Machine-learning estimates, not calculations

Fm-3m Co2FeSi(110) on P4132 Nb3Al2C(110); ML-r²SCAN+rVV10; work of separation 4.42 J/m²
YGe(001) with a niobium(100) overlayer; ML-r²SCAN+rVV10; work of separation 2.47 J/m²
lanthanum nitride (100) with an iridium(111) overlayer; ML-r²SCAN+rVV10 (remark: this method failed a lab check: work of separation); work of separation 2.25 J/m²
cobalt disilicide (110) with a LaGa₂(0001) overlayer; ML-r²SCAN+rVV10; work of separation 3.03 J/m²
zinc germanium nitride (010) with a Cu₃Au(100) overlayer; ML-r²SCAN+rVV10 (remark: this method failed a lab check: work of separation); work of separation 2.36 J/m²
TaMoN(001) with a Mo₂GaC(0001) overlayer; ML-r²SCAN+rVV10; work of separation 3.03 J/m²
I4/mmm WSi2(101) on P-3m1 CaMg2Sb2(10-11); ML-r²SCAN+rVV10 (remark: this method failed a lab check: work of separation); work of separation 1.13 J/m²
samarium oxysulfide (0001) with a Cu₂SnTe₃(101) overlayer; ML-r²SCAN+rVV10 (remark: this method failed a lab check: work of separation); work of separation 0.47 J/m²